* Cs2PbHf2O6 [C2/m, monoclinic]: ML-r2SCAN total (electronic + ionic) dielectric constant 18.4